# Machine-learning estimates for real and hypothetical materials (not simulated directly)

Calculations on Te4Mo3Se4 (space group R-3c, No. 167) with ML-DFT (r2SCAN) yield an ion-clamped dielectric constant (r²SCAN) of 14. With ML-hybrid DFT (HSE06), we obtain for SiMo2O4 (space group Fd-3m) a high-frequency dielectric constant of 5.7. Calculations on B3Sb2H15Pb (space group C2/c) with ML-hybrid DFT (HSE06) yield a high-frequency dielectric constant of 3.6. Calculations on SrNi2F8 (space group C2) with ML-r²SCAN+U and HSE06 yield a high-frequency dielectric constant of 2.8. With ML-DFT (r2SCAN), we obtain for LaNb3O9 (space group C2221) a high-frequency dielectric constant of 5.4. Calculations on Ba5Zr2V3O15 (space group P-1, No. 2) with ML-r²SCAN+U and HSE06 yield a high-frequency dielectric constant of 5.0. With ML-hybrid DFT (HSE06), we obtain for TiVO4(NO3) (space group Pbca, No. 61) a high-frequency dielectric constant of 3.7. With ML-DFT (r2SCAN), we obtain for Ca4TiMo3O12 (space group Cm, No. 8) an ion-clamped dielectric constant (r²SCAN) of 7.3. Calculations on KGd2ONI2 (space group Cmme, No. 67) with ML-DFT (r2SCAN) yield an ion-clamped dielectric constant (r²SCAN) of 4.5. With ML-hybrid DFT (HSE06), we obtain for FrCuBr3 (space group Pnnm, No. 58) a high-frequency dielectric constant of 4.3. Calculations on Rb2HgO2 (space group P-1, No. 2) with ML-hybrid DFT (HSE06) yield a high-frequency dielectric constant of 2.9. With ML-HSE06, on the structure from r²SCAN, we obtain for Sn7W8TcO32 (space group C2, No. 5) an optical dielectric constant ε∞ calculated with HSE06 of 5.4. With ML-DFT (r2SCAN), we obtain for MgSc3GeN5 (space group I-4) an ion-clamped dielectric constant (r²SCAN) of 6.7. With ML-r²SCAN+U and HSE06, we obtain for FeVO4 (space group Pnc2, No. 30) a high-frequency dielectric constant of 6.8. Calculations on ScAl2Ge3N7 (space group P1, No. 1) with ML-DFT (r2SCAN) yield an ion-clamped dielectric constant (r²SCAN) of 5.1. With ML-r²SCAN and r²SCAN+rVV10, we obtain for MoCl4 (space group Pc, No. 7) a high-frequency dielectric constant of 4.3. Calculations on ZnGa2Se3S (space group P1, No. 1) with ML-hybrid DFT (HSE06) yield a high-frequency dielectric constant of 6.1. With ML-DFT (r2SCAN), we obtain for KBa2IO6 (space group Cmc2_1, No. 36) a high-frequency dielectric constant of 3.2. Calculations on KAl(SiO3)(OH)2 (space group Cmcm, No. 63) with ML-hybrid DFT (HSE06) yield a high-frequency dielectric constant of 2.3. Calculations on In2GeSe3O (space group P2_1, No. 4) with ML-hybrid DFT (HSE06) yield a high-frequency dielectric constant of 6.6. Calculations on Ba3(AsO4)2 (space group R-3m, No. 166) with ML-hybrid DFT (HSE06) yield a high-frequency dielectric constant of 3.2. With ML-hybrid DFT (HSE06), we obtain for Cu2BeGeS4 (space group I-42m, No. 121) a high-frequency dielectric constant of 6.6. With ML-hybrid DFT (HSE06), we obtain for Ag2In2Te3S (space group C2, No. 5) a high-frequency dielectric constant of 8.0. Calculations on Ca2GeSe4 (space group Ama2) with ML-r²SCAN and r²SCAN+rVV10 yield a high-frequency dielectric constant of 5.9. With ML-DFT (r2SCAN), we obtain for CsIn(PO4)F (space group C2/m, No. 12) a high-frequency dielectric constant of 2.7. With ML-hybrid DFT (HSE06), we obtain for HfGeVO6 (space group P1) a high-frequency dielectric constant of 4.7. With ML-DFT (r2SCAN), we obtain for KLi5Nb6O12 (space group P6_3/mmc, No. 194) an ion-clamped dielectric constant (r²SCAN) of 7.8. With ML-DFT (r2SCAN), we obtain for Ca3Mg6Si3N10 (space group P2_1/c, No. 14) a high-frequency dielectric constant of 4.5. Calculations on NaYF4 (space group C2/m, No. 12) with ML-DFT (r2SCAN) yield a high-frequency dielectric constant of 2.1. Calculations on CdSc2Se4 (space group I-4, No. 82) with ML-r²SCAN and r²SCAN+rVV10 yield a high-frequency dielectric constant of 5.9. Calculations on LiLa2TePd2O9 (space group P1, No. 1) with ML-DFT (r2SCAN) yield an ion-clamped dielectric constant (r²SCAN) of 6.4. With ML-DFT (r2SCAN), we obtain for CuZn2GaSe4 (space group I-4, No. 82) an ion-clamped dielectric constant (r²SCAN) of 7.8.